Crystal & Symmetry & System & Method & Remark & Result \\
\hline
Ba3Ti4ZnN7 & Cmcm, No. 63 & neutral vacancy on the nitrogen sublattice (V_N), nitrogen-rich environment & ML-r²SCAN & - & defect formation energy 3.46 eV \\
In0.4375Ga0.5625As0.375Sb0.625/SiGe (Ge content 81.25%) heterostructure (substrate: Si0.375Ge0.625(001)) & - & - & ML-HSE06 + SOC & this method failed a lab check & electron barrier from the first layer into the second 0.19 eV \\
MgAl3COF12 & P1, No. 1 & - & ML-r2SCAN+rVV10 & - & predicted band gap 3.78 eV \\
Y6ZnSi2Se14 & P3, No. 143 & - & ML-r²SCAN & - & electronic permittivity 7.73 \\
delta-Lu4Hf3O12 & - & - & ML-r²SCAN & - & predicted band gap 4.94 eV \\
amorphous Al26Si9.2La3.1O61.8 & - & - & ML-r²SCAN & a learned potential made the glass & formation energy -3.13 eV/atom \\
CaSn0.75Ti0.25O3/KTa0.25Nb0.75O3 on LaGa0.75Sc0.25O3(001) & - & - & an ML model of a dielectric-dependent hybrid + SOC & this method failed a lab check & electron barrier from the first layer into the second -1.93 eV \\
Cs2Li2Se3 & C2/c, No. 15 & - & ML-r2SCAN+rVV10 & - & hole mass 1.80 m_e \\
Ba2MgTa6Al4Au9 & P-3, No. 147 & - & ML-r²SCAN & - & bulk modulus 99 GPa \\
Fe7NiBO14F41 & Cmm2, No. 35 & - & ML-r2SCAN+rVV10 & - & predicted band gap 0.71 eV \\
LaMg9WN9 & Cm, No. 8 & - & ML-r²SCAN & - & hole mass 3.3 m_e \\
hexagonal Zr5Ge3(10-10) on a tetragonal AgAlTe2(110) substrate & - & - & ML-r2SCAN+rVV10 with HSE06 band edges & this method failed a lab check & electron barrier 0.86 eV \\